ML estimates for real and hypothetical materials (not simulated directly).

ML-r2SCAN run on Li2RuF6 (P42/mnm), (100) surface finished: E_vac − E_VBM = 7.00 eV
ML-r2SCAN with HSE06 band edges run on monoclinic barium magnesium disilicate, barium-site yttrium, in the growth that favours it most (remark: further charges may be stable) finished: formation energy with the Fermi level at midgap = -0.20 eV